Estimates from a network trained on simulations for real and hypothetical materials (not calculations)

Within ML-r2SCAN, the (107) surface of Mn2Ir3 (space group I4/mmm) is found to have a workfunction of 4.93 eV.
Selenium vacancy (V(Se)) diffusion in ordered Hf0.5Zr0.5Se2 (space group P-4m2) (ion charge: -2, path: the easiest) was studied in ML-r²SCAN on a learned potential's paths, where its activation barrier for hopping equals 1.46 eV.
Within ML-r²SCAN+U, Sr2NiTeO6 (space group C2) is found to have a ΔHf of -2.21 eV per atom.
Within ML-r2SCAN, La on GaSb(001) is found to have an interfacial energy of -3.62 J/m^2.